# Estimates from a network trained on simulations for real and hypothetical materials (not first-principles results)

According to ML-r²SCAN+rVV10, BaAu₂SnGe (I-4m2, no. 119) has a sunlight absorbed by an opaque piece of 38.3 %.

At the ML-DFT-r2SCAN level, ScZr₅C₆ (C2/m, no. 12) shows a sunlight absorbed by an opaque piece of 48.6 %.

At the ML-DFT-r2SCAN level, Rh₄Pd₅B₄ (I4/m, no. 87) shows a sunlight absorbed by an opaque piece of 37.3 %.

According to ML-DFT-r2SCAN, Mn₂RhB₂ (Pm, no. 6) has a sunlight absorbed by an opaque piece of 41.4 %.